Rough figures, taken from calculations and perturbed at random

We ran approximate HSE06 on C on S's site next to C on S's site in 2H-MoS2 (P63/mmc) and found that its E_bind for p-type limit, EF = Ev (energy cost of separating the pair) is 0.91 eV.